About these data: all values are estimated by a machine-learned model of the named method and are neither calculated nor measured. Some random noise has been added.

The ML-estimated r2SCAN relaxed work of separation (impurity left on the energetically preferred surface) for the La(001)/A-type sesquioxide-type La2O3(0001) interface after the addition of 5.2 atoms/nm² of N (remark: not checked against measurements) is 1.1 J/m2.
Checked the ML-estimated r2SCAN segregation energy (final minus initial energy as the dopant leaves the semiconductor interior for the best interface site) for S at an interstitial site where Rh2Ge meets Si(001) (remark: an idealized interface) and got about -2.19 eV.
For reference, the ML-estimated HSE06 pair dissociation energy (energy needed to split the neutral pair into isolated neutral defects) for an extra Zn atom between lattice sites as a nearest neighbour of O at an interstitial site in germanium is about 0.83 eV.
This section concerns P occupying one Sc site and Zr at an interstitial site on neighbouring sites in Sc2O3 (Ia-3), whose neutral-state binding energy in ML-estimated HSE06 is about 3.6 eV.
With ML-estimated HSE06, the defect-pair binding energy for the Zn vacancy paired with a single Ba atom replacing Zn at nearest-neighbour distance in zinc-blende ZnS (remark: all defects neutral) is 1.2 eV.
ML-estimated r2SCAN predicts the relaxed work of adhesion for the interface between Pd(111) and wurtzite-type ZnO(11-20) containing 0.85 ML of C (remark: not checked against measurements) to be about 0.4 J/m2.
Property: interfacial work of separation; system: the Sr(001)/CrB-type YSi(010) interface with S at an areal density of 12.9 nm^-2 (remark: not checked against measurements); ML-estimated r2SCAN value: 0.1 J/m².
Density functional theory with ML-estimated HSE06 puts the defect-defect binding energy for the 1NN complex of an extra Co atom between lattice sites with the Zn interstitial in Ga2O3 (C2/m) (remark: all defects neutral) at -0.1 eV.
For a system consisting of an interface between amorphous Zr0.9Al0.1O1.95 and Si(001) containing one Se atom in place of a host Si atom (remark: an idealized interface; a learned potential made the glass), the ML-estimated r2SCAN segregation energy per dopant atom is -1.4 eV.
ML-estimated r2SCAN+rVV10 predicts the work of separation after relaxation for the Cd(0001)/B-ended AlB2(0001) (aluminium diboride structure) junction incorporating 1.1e15 B atoms per square centimetre (remark: this method has passed no lab check, and failed one on pairs that react) to be 0.8 J/m2.
ML-estimated r2SCAN | a film of Rh(111) on rutile-type TiO2(101) with an amount of B equivalent to 1/4 ML at the interface (remark: not checked against measurements) | impurity-modified work of separation | 1.48 J/m²
